## monolayer WSi2N4/titanium ditelluride
ML-r2SCAN+rVV10 with HSE06 band edges results
remark: this method failed a lab check
n-SBH: 2.00 eV

## monolayer tin disulfide/niobium diselenide
ML-r2SCAN+rVV10 with HSE06 band edges results
remark: this method failed a lab check
n-SBH: 0.76 eV

## monolayer α-In2Se3 (tetrahedral indium down)/rhodium(110)
ML-r2SCAN+rVV10 with HSE06 band edges results
remark: this method failed a lab check
n-SBH: 0.28 eV

## monolayer tungsten disulfide/niobium diselenide
ML-r2SCAN+rVV10 with HSE06 band edges results
remark: this method failed a lab check
n-SBH: 1.75 eV

## monolayer SnS on Re(0001)
ML-r2SCAN+rVV10 with HSE06 band edges results
remark: this method failed a lab check
n-SBH: 0.91 eV

## monolayer α-In2Se3 (tetrahedral In down) on Cu(111)
ML-r2SCAN+rVV10 with HSE06 band edges results
remark: this method failed a lab check
n-SBH: 0.28 eV

## monolayer SnO on CoSi2(111)
ML-r2SCAN+rVV10 with HSE06 band edges results
remark: this method failed a lab check
n-SBH: 1.58 eV

## monolayer germanium monosulfide/bismuth(01-12)
ML-r2SCAN+rVV10 with HSE06 band edges results
remark: this method failed a lab check
n-SBH: 1.10 eV

## monolayer platinum diselenide/titanium carbide (100)
ML-r2SCAN+rVV10 with HSE06 band edges results
remark: this method failed a lab check
n-SBH: 0.65 eV

## monolayer bismuth oxychloride/iridium oxide (110)
ML-r2SCAN+rVV10 with HSE06 band edges results
remark: this method failed a lab check
n-SBH: 0.33 eV

## monolayer MoSSe (S side down)/lead(100)
ML-r2SCAN+rVV10 with HSE06 band edges results
remark: this method failed a lab check
n-SBH: 0.27 eV

## monolayer molybdenum disulfide/cobalt disilicide (111)
ML-r2SCAN+rVV10 with HSE06 band edges results
remark: this method failed a lab check
n-SBH: 0.98 eV

## monolayer germanium monosulfide/PdBi2
ML-r2SCAN+rVV10 with HSE06 band edges results
remark: this method failed a lab check
n-SBH: 0.83 eV

## monolayer α-In2Se3 (tetrahedral indium down)/bismuth(01-12)
ML-r2SCAN+rVV10 with HSE06 band edges results
remark: this method failed a lab check
n-SBH: 0.29 eV

## monolayer InSe on Ti(10-11)
ML-r2SCAN+rVV10 with HSE06 band edges results
remark: this method failed a lab check
n-SBH: 0.91 eV

## monolayer α-In2Se3 (tetrahedral indium down)/palladium(111)
ML-r2SCAN+rVV10 with HSE06 band edges results
remark: this method failed a lab check
n-SBH: 0.61 eV

## monolayer tungsten diselenide/antimony(0001)
ML-r2SCAN+rVV10 with HSE06 band edges results
remark: this method failed a lab check
n-SBH: 0.60 eV

## monolayer antimonene on HfTe2
ML-r2SCAN+rVV10 with HSE06 band edges results
remark: this method failed a lab check
n-SBH: 1.39 eV

## monolayer bismuth oxyiodide/vanadium diselenide
ML-r2SCAN+rVV10 with HSE06 band edges results
remark: this method failed a lab check
n-SBH: 0.38 eV

## monolayer GaS on Al(100)
ML-r2SCAN+rVV10 with HSE06 band edges results
remark: this method failed a lab check
n-SBH: 0.84 eV

## monolayer palladium diselenide/lead(100)
ML-r2SCAN+rVV10 with HSE06 band edges results
remark: this method failed a lab check
n-SBH: 0.68 eV

## monolayer antimonene/ruthenium(11-20)
ML-r2SCAN+rVV10 with HSE06 band edges results
remark: this method failed a lab check
n-SBH: 1.01 eV

## monolayer BiOCl on WSi2(110)
ML-r2SCAN+rVV10 with HSE06 band edges results
remark: this method failed a lab check
n-SBH: -0.42 eV

## monolayer antimony telluride/ruthenium(0001)
ML-r2SCAN+rVV10 with HSE06 band edges results
remark: this method failed a lab check
n-SBH: -0.26 eV

## monolayer PtS2 on Pd(110)
ML-r2SCAN+rVV10 with HSE06 band edges results
remark: this method failed a lab check
n-SBH: 1.22 eV

## monolayer platinum disulfide/bismuth(0001)
ML-r2SCAN+rVV10 with HSE06 band edges results
remark: this method failed a lab check
n-SBH: 0.48 eV

## monolayer antimonene/titanium(0001)
ML-r2SCAN+rVV10 with HSE06 band edges results
remark: this method failed a lab check
n-SBH: 0.84 eV

## monolayer tin disulfide/cadmium(0001)
ML-r2SCAN+rVV10 with HSE06 band edges results
remark: this method failed a lab check
n-SBH: 0.12 eV

## monolayer tin diselenide/iridium oxide (110)
ML-r2SCAN+rVV10 with HSE06 band edges results
remark: this method failed a lab check
n-SBH: 0.49 eV

## monolayer α-In2Se3 (tetrahedral indium down)/titanium carbide (100)
ML-r2SCAN+rVV10 with HSE06 band edges results
remark: this method failed a lab check
n-SBH: 0.55 eV